Surrogate-model predictions

[ML-estimated r2SCAN+rVV10] ZrSi₂(001) (Cmcm) covered by Mo(110) (Im3̄m): ideal work of separation (W_sep) = 4.12 J/m^2